# Estimates from a network trained on simulations for materials that may not exist (not simulated directly)

We ran ML-r2SCAN on a learned potential's paths on vacancy-mediated B self-diffusion in manganese gallium boride Mn2GaB2 (space group No. 65) (path: the easiest) and found that its migration energy barrier is 0.72 eV. We ran ML-r2SCAN on a learned potential's paths on vacancy-mediated Cs self-diffusion in Cs2SrEuBi2 intermetallic (space group No. 115) (ion charge: 3, path: the easiest) and found that its migration energy barrier is 0.58 eV.